Machine-learning estimates, not calculations

Compound, Theory, Remark, Work of separation [J/m²]
α-Ti3AlC2(0001) on Td-WTe2(001), ML-predicted r2SCAN+rVV10, -, 2.07
N-terminated ε-TaN-type TaN(11−21) covered by Ga(010), ML-predicted r2SCAN+rVV10, "this method has passed no lab check, and failed one on pairs that react", 2